Values estimated by a neural network for known or invented materials

compound & space group & case & method & remark & defect's formation energy in mid-gap, under the growth that favours it [eV] \\
\hline
Ca$_{2}$Zn$_{2}$As$_{2}$Te & R$\bar{3}$m & H at an interstitial site & an ML model of the study of a defect (r2SCAN, against HSE06's band edges) & further charges may be stable & 1.60 \\